Learned estimates of DFT results for known or invented materials:

compound & theory & remark & work of separation [J/m^2] \\
\hline
δ-NbN (100) deposited on trigonal AgScSe$_2$ (0001), coincidence cell 2 & ML-r2SCAN+rVV10 & this method failed a lab check & 1.0 \\
R-3m TlBiS2(0001) on Fm-3m Co2MnSi(111) & ML-r2SCAN+rVV10 & this method failed a lab check & 1.9 \\